Surrogate-model predictions

Crystal, Method, Remark, Work of separation [J/m²]
CaAg(111) grown on Sr2ZnN2(001), ML-estimated r2SCAN+rVV10, this method failed a lab check: work of separation, 1.1
P4/mmm MnAl(201) on Pnma La2TiO5(001), ML-estimated r2SCAN+rVV10, this method failed a lab check: work of separation, 1.58
ScPt(111) grown on Bi2Se3(0001), ML-estimated r2SCAN+rVV10, this method failed a lab check: work of separation, 1.75
Cmcm ZrSi2(021) on Pm-3m HoTl(110), ML-estimated r2SCAN+rVV10, -, 2.29
Ni(100) grown on TiTe2(0001), ML-estimated r2SCAN+rVV10, -, 1.69
Ce(001) on BN(0001) (layered boron nitride structure), ML-estimated r2SCAN+rVV10, this method failed its lab check, 0.29
P4132 Ta3Al2C(100) on Fm-3m Pt(110), ML-estimated r2SCAN+rVV10, -, 5.96
P63mc CdSe(0001)B on F-43m InP(111)B, ML-estimated r2SCAN+rVV10, -, 1.07
PtSn(10-10) grown on Sn(110), ML-estimated r2SCAN+rVV10, -, 1.48
Pt(110) grown on Rh(100), ML-estimated r2SCAN+rVV10, -, 4.74
TiN(100) grown on GaS(0001), ML-estimated r2SCAN+rVV10, this method failed a lab check: work of separation, 0.7
Ir3Ge7(110) grown on ZnSnAs2(110), ML-estimated r2SCAN+rVV10, this method failed a lab check: work of separation, 1.79
Fm-3m VN(100) on Cmcm CaAg(001), ML-estimated r2SCAN+rVV10, -, 1.37
Au(110) grown on SrCuAs(10-10), ML-estimated r2SCAN+rVV10, this method failed a lab check: work of separation, 1.87
NbGe2(10-10) grown on FeCo(110), ML-estimated r2SCAN+rVV10, -, 3.52
Pm-3m VTc(111) on P-3m1 HfSe2(0001), ML-estimated r2SCAN+rVV10, this method failed a lab check: work of separation, 1.46
Pd3Te2(021) grown on Ir2Si(001), ML-estimated r2SCAN+rVV10, -, 2.7
UO3(100) grown on KMgF3(100), ML-estimated r2SCAN+rVV10, -, 0.68
Fm-3m Ir(100) on C2/m TaAs2(10-1), ML-estimated r2SCAN+rVV10, -, 3.55
LiF(100) grown on YNiBi(100), ML-estimated r2SCAN+rVV10, -, 0.45
V6Si5(010) grown on ScBO3(10-14), ML-estimated r2SCAN+rVV10, this method failed a lab check: work of separation, 1.54
La(001)/TaN-terminated Ta2N(−12−11) interface, ML-estimated r2SCAN+rVV10, "this method has passed no lab check, and failed one on pairs that react", 2.59
MoC(10-11) grown on NdCd(100), ML-estimated r2SCAN+rVV10, -, 3.38
CrB4(001) grown on NbIr3(111), ML-estimated r2SCAN+rVV10, -, 4.8